{"formula": "N-ended MoN(11−20) covered by Tl(0001)", "xc": "ML-r2SCAN+rVV10", "remark": "this method failed a lab check", "work of adhesion (at most twice the metal's surface energy) [J/m²]": 0.67}